Estimated by a model fitted to DFT

| crystal | method | remark | result |
|---|---|---|---|
| film of Al(111) on La2SiO5(100) | ML-r²SCAN+rVV10 | this method failed a lab check: a work of adhesion's change between two substrates | work of interfacial separation per unit area 1.03 J/m2 |
| Cu3Al(100)/LaZn5(11-21) stack | ML-r²SCAN+rVV10 | - | interface separation energy 2.74 J/m2 |
| VRh3(100)/TiTe2(0001) stack | ML-r²SCAN+rVV10 | - | interface separation energy 2.04 J/m2 |
| Na(100)/LuPd(110) stack | ML-r²SCAN+rVV10 | - | interface separation energy 0.88 J/m2 |
| MoP(0001)/InP(111)B stack | ML-r²SCAN+rVV10 | this method failed a lab check: work of separation | interface separation energy 4.12 J/m2 |
| film of Pd(111) on MoSi2(110) | ML-r²SCAN+rVV10 | this method has passed no lab check, and failed one on pairs that react | work of interfacial separation per unit area 4.16 J/m2 |
| ZrB2(11-20)/TaS3(10-1) stack | ML-r²SCAN+rVV10 | - | interface separation energy 1.27 J/m2 |
| TaS2(0001)/InP(110) stack | ML-r²SCAN+rVV10 | this method failed a lab check: work of separation | interface separation energy 0.48 J/m2 |
| film of CoAl(110) on GaPO4(01−12) | ML-r²SCAN+rVV10 | this method failed a lab check: a work of adhesion's change between two substrates | work of interfacial separation per unit area 1.24 J/m2 |
| ThRh3(110)/Sr2Ta2O7(010) stack | ML-r²SCAN+rVV10 | this method failed a lab check: work of separation | interface separation energy 1.53 J/m2 |
| TiTc(100)/TiSi2(111) (Fddd) stack | ML-r²SCAN+rVV10 | - | interface separation energy 4.79 J/m2 |
| TiW(100) [bcc (100)]/InP(110) stack | ML-r²SCAN+rVV10 | this method failed a lab check: work of separation | interface separation energy 3.27 J/m2 |